Surrogate-model predictions

| Crystal | Method | Remark | Work of separation (WoS) [J m-2] |
|---|---|---|---|
| Pm-3m MgAu(110) on P63/mmc Nb2AlC(10-10) | ML-r2SCAN+rVV10 | - | 2 |
| CuAu-type NbIr(110)/cubic ZrIr3(100) | ML-r2SCAN+rVV10 | - | 7.7 |
| hexagonal Zr5Al3C(10-11)/orthorhombic calcium chloride (110) | ML-r2SCAN+rVV10 | this method failed a lab check: work of separation | 0.8 |
| Im-3m Fe(110) on Cmcm Zr3AlN(001) | ML-r2SCAN+rVV10 | - | 3.8 |